Estimates from a network trained on simulations for known or invented materials

| formula | symmetry | method | work function [eV] |
|---|---|---|---|
| rhombohedral Co$_{8}$CuSc$_{3}$(11$\bar{2}$0) surface | R3m, #160 | ML-DFT-r2SCAN | 3.9 |